# ML estimates for known or invented materials

[ML-r2SCAN+rVV10] Bi2TeO6 (010) deposited on Li3Sb (100) (remark: this method failed a lab check): separation work = 2.24 J/m²
[ML-r2SCAN+rVV10] Au (100) deposited on Sb (0001) (remark: this method failed a lab check): separation work = 1.24 J/m²
[ML-r2SCAN+rVV10] PrMg2 (111) deposited on Bi2In4S9 (001), coincidence cell 2 (remark: this method failed a lab check): separation work = 2.52 J/m²
[ML-r2SCAN+rVV10] LaGa2 (10-12) deposited on Mo2N (001) (remark: this method failed a lab check): separation work = 2.53 J/m²
[ML-r2SCAN+rVV10] R-3m CuAlO2(01-12) on P-3m1 SnSe2(0001) (remark: this method failed a lab check): separation work = 0.47 J/m²
[ML-r2SCAN+rVV10] Sc2O2S (0001) deposited on MgF2 (101), coincidence cell 3 (remark: this method failed a lab check): separation work = 1.22 J/m²
[ML-r2SCAN+rVV10] CsPbF3 (110) deposited on Gd2O3 (110) (remark: this method failed a lab check): separation work = 1.01 J/m²
[ML-r2SCAN+rVV10] BeSe (110) deposited on hexagonal CuAlO2 (10-10) (remark: this method failed a lab check): separation work = 0.58 J/m²
[ML-r2SCAN+rVV10] ThTe (110) deposited on NdOCl (001) (remark: this method failed a lab check): separation work = 0.52 J/m²
[ML-r2SCAN+rVV10] Ag (110) deposited on Sr3V2O8 (01-12) (remark: this method failed a lab check): separation work = 0.70 J/m²
[ML-r2SCAN+rVV10] LaCuO2 (01-12) deposited on CaS (100) (remark: this method failed a lab check): separation work = 0.73 J/m²
[ML-r2SCAN+rVV10] NiAl (110) deposited on CuInTe2 (110) (remark: this method failed a lab check): separation work = 1.20 J/m²
[ML-r2SCAN+rVV10] YSb (100) deposited on InGaP2 (100) [zincblende (110)] (remark: this method failed a lab check): separation work = 0.67 J/m²
[ML-r2SCAN+rVV10] IrGe (001) deposited on CuSbS2 (001) (remark: this method failed a lab check): separation work = 1.14 J/m²
[ML-r2SCAN+rVV10] TiSb2 (101) deposited on AlF3 (11-20) (remark: this method failed a lab check): separation work = 0.58 J/m²
[ML-r2SCAN+rVV10] Ti2GaN (10-10) deposited on Ba2OTe (001) (remark: this method failed a lab check): separation work = 0.46 J/m²
[ML-r2SCAN+rVV10] rhombohedral BaTiO3 (11-20) deposited on NaNO3 (0001) (remark: this method failed a lab check): separation work = 0.69 J/m²
[ML-r2SCAN+rVV10] Au (110) deposited on BeAl2S4 (110) (Fd-3m), coincidence cell 2 (remark: this method failed a lab check): separation work = 0.84 J/m²
[ML-r2SCAN+rVV10] Zn2SnO4 (101) [spinel (111)] deposited on LaInO3 (110), coincidence cell 2 (remark: this method failed a lab check): separation work = 2.00 J/m²
[ML-r2SCAN+rVV10] Fm-3m RbCl(100) on P42/nmc HfO2(101) (remark: this method failed a lab check): separation work = 0.38 J/m²
[ML-r2SCAN+rVV10] Ni3Sn4 (20-1) deposited on VNi3 (112) (remark: this method failed a lab check): separation work = 3.18 J/m²
[ML-r2SCAN+rVV10] ThN (100) deposited on hexagonal MoS2 (0001) (remark: this method failed a lab check): separation work = 1.32 J/m²
[ML-r2SCAN+rVV10] AlSb (110) deposited on La2O2Te (101), coincidence cell 2 (remark: this method failed a lab check): separation work = 0.37 J/m²
[ML-r2SCAN+rVV10] P-3m1 MgO2H2(0001) on I4/mcm Ir3Si(001) (remark: this method failed a lab check): separation work = 0.58 J/m²